{"compound": "HfTaC2", "space_group": "#123", "method": "ML-r²SCAN", "plasma frequency [eV]": 6.55}
{"compound": "amorphous Hf0.64Si0.36O1.106N0.596", "method": "ML-r²SCAN+rVV10", "remark": "a learned potential made the glass", "per-atom formation energy [eV/atom]": -2.70}